Estimates, from a fitted model

For each compound: ML-estimated thermal conductivity k [W/(m K)]; ML-estimated atomic volume Ω [Å³]; ML-estimated Debye temperature [K]
HfV2S6: 3.93 19.16 274
AgYSe2 (silver yttrium selenide): 1.00 24.8 215
NiTbSO: 3.07 14.95 305
Ca4As2Se: 1.74 26.0 311
VH6NO4 (I-42d): 1.62 8.98 378
CoGeTe3: 1.60 26.0 192
Cd0.6Zn0.4F2 (Fm-3m): 2.69 12.32 329
Pr2GeO5: 2.80 15.15 379
Zr0.6Ti0.4CoSb (zirconium titanium cobalt antimonide): 12.1 17.97 396
InGeSe3: 1.47 25.4 188
AlSiSe3: 2.49 23.2 229
MgRh0.06Ni0.94Sb (F-43m): 41.3 18.45 347
Pt-Co-Zn compound PtCoZn: 29.5 13.39 284
Ca3SiS: 1.69 26.5 374
SrAu6O10 (strontium gold oxide): 5.00 13.35 263
CoPZr: 9.6 13.98 529